Neural-network predictions for materials that may not exist (not calculations)

We ran ML-DFT-r2SCAN on intermetallic HfCd2 (space group Fd-3m) and found that its universal anisotropy index (5G_V/GR + KV/KR − 6) is 0.053.
When intermetallic Cs3Tl9Pd8 (space group P6_3mc) is calculated with ML-DFT-r2SCAN, the universal anisotropy index (5G_V/GR + KV/KR − 6) is 0.153.
When Co3Fe3La4Ru2Sn8 (space group Amm2) is calculated with ML-DFT-r2SCAN, the universal anisotropy index (5G_V/GR + KV/KR − 6) is 0.141.
When RhNiF5 (rhodium nickel fluoride) (space group P2_12_12_1) is calculated with ML-r²SCAN+U, the universal anisotropy index (5G_V/GR + KV/KR − 6) is 0.80.
When AsCa8Pt16Si7 (space group I-4) is calculated with ML-DFT-r2SCAN, the universal anisotropy index (5G_V/GR + KV/KR − 6) is 0.214.
We ran ML-r²SCAN+U on SrZnCo(NbO4)2 (space group P-1) and found that its universal anisotropy index (5G_V/GR + KV/KR − 6) is 0.72.
When Cl3SY3 (space group P2_1/m) is calculated with ML-r²SCAN+rVV10, the universal anisotropy index (5G_V/GR + KV/KR − 6) is 1.57.
When SrZrGe2 (strontium zirconium germanide) (space group Amm2) is calculated with ML-DFT-r2SCAN, the universal anisotropy index (5G_V/GR + KV/KR − 6) is 0.49.
We ran ML-DFT-r2SCAN on Mg3Rh4Ge4 (magnesium rhodium germanide) (space group I-43m) and found that its universal anisotropy index (5G_V/GR + KV/KR − 6) is 0.186.
When In4HfSe8 (space group R3m) is calculated with ML-r²SCAN+rVV10, the universal anisotropy index (5G_V/GR + KV/KR − 6) is 1.49.
We ran ML-DFT-r2SCAN on intermetallic Y2CoPt4Ga3 (space group P-4m2) and found that its universal anisotropy index (5G_V/GR + KV/KR − 6) is 0.49.
When Ba5In5Sb (barium indium antimonide) (space group P-6m2) is calculated with ML-DFT-r2SCAN, the universal anisotropy index (5G_V/GR + KV/KR − 6) is 0.131.